Machine-learning estimates, not calculations

compound  functional  remark  work of separation W_sep [J/m^2]
Rb2PtCl6 (100) on a TlAlF4 (001) substrate  ML-r²SCAN+rVV10  -  0.22
Cd (0001) in contact with GaN (10−10) (wurtzite type)  ML-r²SCAN+rVV10  this method failed its lab check  1
ε-GaSe (0001) on a HfS3 (001) substrate  ML-r²SCAN+rVV10  -  0.24
Ti3SiC2 (0001) on an InSe (0001) (P-6m2) substrate  ML-r²SCAN+rVV10  this method failed a lab check: work of separation  2.43